Machine-learning estimates, not calculations

Fm-3m Co2FeAl(110) on Ibam Ba2ZnAs2(010) by ML-predicted r2SCAN+rVV10 (remark: this method failed a lab check: work of separation) -> work of separation W_sep 1.2 J m⁻²
film of Ta₅Ge₃(110) on HoTl(100) by ML-predicted r2SCAN+rVV10 -> work of separation W_sep 3.4 J m⁻²
film of SrPd₅(112̄1) on rhombohedral Al₂O₃(011̄2) by ML-predicted r2SCAN+rVV10 (remark: this method failed a lab check: work of separation) -> work of separation W_sep 1.6 J m⁻²
Fm-3m Cu(110) on P2/c InNbO4(010) by ML-predicted r2SCAN+rVV10 (remark: this method failed a lab check: work of separation) -> work of separation W_sep 1.4 J m⁻²
P4/mcc NbTe4(100) on Immm Nb3B4(001) by ML-predicted r2SCAN+rVV10 -> work of separation W_sep 2.6 J m⁻²
TaSi₂(0001) (C40 type) with a Ca(111) overlayer by ML-predicted r2SCAN+rVV10 (remark: this method has passed no lab check, and failed one on pairs that react) -> work of separation W_sep 2.4 J m⁻²
film of cubic ZnS(110) on B₆O(0001) by ML-predicted r2SCAN+rVV10 -> work of separation W_sep 1.7 J m⁻²
P42/mnm MoO2(001) on P63mc CdS(11-20) by ML-predicted r2SCAN+rVV10 (remark: this method failed a lab check: work of separation) -> work of separation W_sep 1 J m⁻²